Rough figures, taken from calculations and perturbed at random.

Here the metastable acceptor ionization energy (1−/0) for the vacancy-H pair (V<sub>As</sub>–H<sub>i</sub>) in ZB gallium arsenide (remark: v_As–H_i can rearrange into a lower defect) is given by approximate HSE as 0.61 eV.
The table lists the approximate HSE metastable (3−/2−) triple acceptor level above the valence band for the Al-Sn pair (Al<sub>Hf</sub>–Sn<sub>Hf</sub>) in baddeleyite-type hafnia as about 3.5 eV.
For the metastable (3−/2−) triple acceptor level above the valence band for Mg on Ti's site next to Mg on Ti's site in anatase TiO2 (I41/amd), the approximate r²SCAN value is about 0.82 eV.
With approximate r²SCAN, the metastable (2+/3+) triple donor level above the valence band for C on O's site next to Ti on Al's site in α-Al2O3 (R-3c) is about 1.27 eV.
Within approximate HSE, the metastable (0/1+) donor level above the valence band for In on Hf's site next to N on O's site in monoclinic HfO2 (P21/c) comes to 2.03 eV.
